Machine-learning estimates, not calculations

We ran ML-predicted HSE06 on interstitial Hf (Hfᵢ) diffusion in zinc-blende ZnS (+2 charge state) and found that its migration barrier is 1.35 eV.
When diffusion of B-site Ni via B vacancies in zinc-blende BAs (neutral) is calculated with ML-r2SCAN, the migration barrier is 3.46 eV.
When interstitial Ta (Taᵢ) diffusion in zinc-blende AlAs (+5 charge state) is calculated with ML-predicted HSE06, the migration barrier is 2.66 eV.
When Re migration by the interstitial mechanism in Ge in Fd-3m (diamond-cubic, charge +1) is calculated with ML-predicted r2SCAN, the migration barrier is 0.94 eV.
We ran surrogate r2SCAN on W migration by the interstitial mechanism in TiO2 in I41/amd (anatase, charge +3) and found that its migration barrier is 1.75 eV.
We ran ML-r2SCAN on interstitial S (Sᵢ) diffusion in garnet Y₃Al₅O₁₂ (-2 charge state) and found that its migration barrier is 1.15 eV.
We ran ML-r2SCAN on B migration by the interstitial mechanism in ZnO in P63mc (wurtzite, charge -1) and found that its migration barrier is 1.29 eV.
When diffusion of Mg-site Sr via Mg vacancies in rock-salt MgO (-2 charge state) is calculated with ML-HSE06, the migration barrier is 2.54 eV.